Machine-learning estimates, not calculations

Q: What does estimated HSE06 give for a nearest-neighbor pair of a Li_i interstitial and Zn on the Si site in alpha-quartz SiO2 (P3221)?
A: The Fermi-level-dependent binding energy at mid-gap is 2.82 eV.

Q: What does ML-r2SCAN give for Nb migration by the vacancy mechanism in BeO (P63mc) (wurtzite, on Be's site, paired with a vacancy of Be, charge -1)?
A: The migration barrier is 2.47 eV.

Q: What does estimated HSE06 give for substitutional Ni on the Hf site with Cd substituting for Hf as its nearest neighbour in polar orthorhombic HfO2 (Pca21)?
A: The binding energy, neutral complex from neutral partners is 1.01 eV.

Q: What does ML-HSE06 give for a Cr_i interstitial paired with an O_i interstitial in silicon?
A: The binding energy (positive if they attract) (between neutral defects) is 0.55 eV.